compound	space group	theory	high-frequency relative permittivity
Tb2Si3Te3N4	P-421m	ML-r²SCAN	7.14